Machine-learning estimates

compound  space group  method  shear modulus [GPa]
HfZrSc  P3, No. 143  ML-r²SCAN  47.2
La<sub>20</sub>InSn<sub>3</sub>Ru<sub>8</sub>  C2/m, No. 12  ML-r²SCAN  17.5